# Properties predicted by machine learning (not simulated directly)

tetragonal ordered SrSi$_{0.875}$Sn$_{0.125}$Sb$_{2}$ (I$\bar{4}$2d) by ML-DFT (r2SCAN) → maximum g$_{33}$ over all directions 76 mV m/N
monoclinic C$_{6}$H$_{14}$ClNO$_{5}$ (P2$_{1}$) by ML-DFT (r2SCAN) → maximum g$_{33}$ over all directions 166 mV m/N
KNiP3O9 (R3) by ML-r2SCAN+U and HSE06 → maximum g$_{33}$ over all directions 36 mV m/N
hexagonal barium aluminum oxide (BaAl$_{12}$O$_{19}$) (P6$_{3}$mc) by ML-DFT (r2SCAN) → maximum g$_{33}$ over all directions 25 mV m/N
orthorhombic TlH$_{2}$AsO$_{3}$ (Pna2$_{1}$) by ML-DFT (r2SCAN) → maximum g$_{33}$ over all directions 85 mV m/N
orthorhombic ordered Li$_{3}$Y$_{3}$Hf$_{0.5}$Zr$_{0.5}$Se$_{8}$ (Fdd2) by ML-DFT (r2SCAN) → maximum g$_{33}$ over all directions 28 mV m/N
cubic indium lutetium nitride (InLu$_{3}$N$_{4}$) (P$\bar{4}$3m) by ML-DFT (r2SCAN) → maximum g$_{33}$ over all directions 24 mV m/N
rhombohedral ordered Ba$_{0.8}$Ca$_{0.2}$TiO$_{3}$ (R3) by ML-DFT (r2SCAN) → maximum g$_{33}$ over all directions 65 mV m/N
cubic IrAsSe (P2$_{1}$3) by ML-DFT (r2SCAN) → maximum g$_{33}$ over all directions 2 mV m/N
tetragonal Be$_{2}$GeO$_{4}$ (I$\bar{4}$2m) by ML-DFT (r2SCAN) → maximum g$_{33}$ over all directions 13 mV m/N
monoclinic InB$_{3}$N$_{4}$ (Cm) by ML-DFT (r2SCAN) → maximum g$_{33}$ over all directions 43 mV m/N
ZnMoCo(AsO4)3 (R3c) by ML-r2SCAN+U and HSE06 → maximum g$_{33}$ over all directions 17 mV m/N
NiMn3CrO8 (Cm) by ML-r2SCAN+U and HSE06 → maximum g$_{33}$ over all directions 16 mV m/N
orthorhombic CsSn(P$_{2}$O$_{7}$)F (Pmc2$_{1}$) by ML-DFT (r2SCAN) → maximum g$_{33}$ over all directions 52 mV m/N
orthorhombic indium gallium aluminum arsenide (InGaAlAs$_{3}$) (Imm2) by ML-r2SCAN+rVV10 and r2SCAN → maximum g$_{33}$ over all directions 11 mV m/N
rhombohedral KMoAsS (R3m) by ML-r2SCAN+rVV10 and r2SCAN → maximum g$_{33}$ over all directions 24 mV m/N
tetragonal Sr$_{4}$TlSbO (I4mm) by ML-r2SCAN+rVV10 and r2SCAN → maximum g$_{33}$ over all directions 83 mV m/N
trigonal AcSiLuO$_{5}$ (P3$_{1}$) by ML-DFT (r2SCAN) → maximum g$_{33}$ over all directions 25 mV m/N
trigonal calcium manganese sulfide (CaMnS$_{2}$) (P3m1) by ML-r2SCAN and HSE06 → maximum g$_{33}$ over all directions 140 mV m/N
monoclinic BiSbB$_{6}$O$_{12}$ (P2) by ML-DFT (r2SCAN) → maximum g$_{33}$ over all directions 154 mV m/N
orthorhombic Sr$_{2}$ZnSbAs (Cmc2$_{1}$) by ML-r2SCAN+rVV10 and r2SCAN → maximum g$_{33}$ over all directions 36 mV m/N
trigonal manganese indium scandium fluoride (MnInScF$_{6}$) (P312) by ML-r2SCAN+U and HSE06 → maximum g$_{33}$ over all directions 95 mV m/N
Ca4Te2SeS (I-42m) by ML-r2SCAN+rVV10 and r2SCAN → maximum g$_{33}$ over all directions 181 mV m/N
CuSrNb4O12 (C2) by ML-r2SCAN+U and HSE06 → maximum g$_{33}$ over all directions 34 mV m/N